# Approximate values from a learned model

We ran ML-GGA-PBEsol on a (311)-oriented surface of CuGaMn4Se8 [F-43m] and found that its E_surf is 0.57 J m⁻². We ran ML-HSE on Cs2PbUS4 [P63mc] and found that its estimated E_gap is 2.22 eV. When GaSb(100) contacted by PtIn2 is calculated with ML-r²SCAN, the interfacial energy is 0.68 J m⁻². We ran ML-r²SCAN on Al6Mo9Rh15Ta8 [Amm2] and found that its E_form is -0.55 eV/atom. We ran ML-r²SCAN on Ir6SnZn5 [Immm] and found that its ρ(300 K) is 4.8 μΩ cm. We ran ML-r²SCAN on InTi3 [Pm-3n] and found that its E_form is -0.19 eV/atom. We ran ML-r2SCAN on a learned potential's paths on migration of the H vacancy in Ti3O3F6·H2O [Cmm2] (ion charge: 1, path: the easiest) and found that its Em is 0.94 eV. When GaNbO4 [I41/amd] is calculated with ML-PBE0, the electronic contribution to the dielectric constant is 4.62.